Every entry in this file is a machine-learned estimate of what the listed functional would return, not a calculated or measured result. Some random noise has been added.

Here the binding energy for neutral defects (energy cost of separating the pair) for a pair made of a substitutional copper dopant and a substitutional ruthenium dopant in α-Ge is given by surrogate HSE06 hybrid DFT as 0.4 eV.
Entry for an extra Al atom between lattice sites held at a monovacancy with three B substituted in its first shell in diamond-cubic Ge (Fd-3m): surrogate HSE06 hybrid DFT attachment energy (one extra neutral interstitial joining a neutral cluster, positive if bound) = about 5.41 eV.
Within surrogate HSE06 hybrid DFT, the interstitial detachment energy (cost of moving the added interstitial far from the cluster, all species neutral) for the defect in diamond-cubic Ge made by adding Mn at an interstitial site to a vacant site bordered by three P in substitutional positions comes to 3.9 eV.
For a fluorine interstitial neighboring a hydrogen interstitial in zinc blende SiGe (an ordered alloy), the E<sub>bind</sub> (positive = bound) for neutral defects at the surrogate HSE06 hybrid DFT level of theory is 1.7 eV.
Within the surrogate HSE06 hybrid DFT approximation, the pair binding energy (neutral pair from neutral constituents, isolated defects minus complex) for a defect pair of a cadmium dopant on a germanium site and a palladium dopant on a germanium site (Cd_Ge–Pd_Ge) in zinc-blende Si₀.₅Ge₀.₅ (#216, alloy in an ordered configuration) takes the value about 0.6 eV.
